Estimated by a model fitted to DFT

Na (110) on ScB12 (100) / surrogate r2SCAN+rVV10 / work per unit area to separate the interface into two free surfaces 1.52 J m-2
AlP (111)A on Sb2Te3 (0001) / surrogate r2SCAN+rVV10 / work per unit area to separate the interface into two free surfaces 0.33 J m-2
WSi2 (001) on BaF2 (111) / surrogate r2SCAN+rVV10 (remark: this method failed a lab check: work of separation) / work per unit area to separate the interface into two free surfaces 0.75 J m-2
V3Sn (111) on Li (100) / surrogate r2SCAN+rVV10 / work per unit area to separate the interface into two free surfaces 1.89 J m-2
Na (110) on Zn2SnO4 (010) [spinel (110)] / surrogate r2SCAN+rVV10 (remark: this method failed a lab check: work of separation) / work per unit area to separate the interface into two free surfaces 2.31 J m-2
Fm-3m LaS(100) on P4/mbm V3B2(201) / surrogate r2SCAN+rVV10 / work per unit area to separate the interface into two free surfaces 2.12 J m-2
NbB (001) on Y5Ge3 (10-10) / surrogate r2SCAN+rVV10 / work per unit area to separate the interface into two free surfaces 3.27 J m-2
ZnAl2Te4 (100) on AgAlO2 (10-10) / surrogate r2SCAN+rVV10 / work per unit area to separate the interface into two free surfaces 0.29 J m-2
Nb5Se4 (100) on LiTl (100) / surrogate r2SCAN+rVV10 / work per unit area to separate the interface into two free surfaces 0.71 J m-2
Cu3Al (100) on ZnV2O6 (001) / surrogate r2SCAN+rVV10 (remark: this method failed a lab check: work of separation) / work per unit area to separate the interface into two free surfaces 0.97 J m-2
La4Ti3O12 (0001) on AgLaOS (001) / surrogate r2SCAN+rVV10 / work per unit area to separate the interface into two free surfaces 1.06 J m-2
ZrSi2 (010) on BaAg5 (11-21) / surrogate r2SCAN+rVV10 / work per unit area to separate the interface into two free surfaces 2.04 J m-2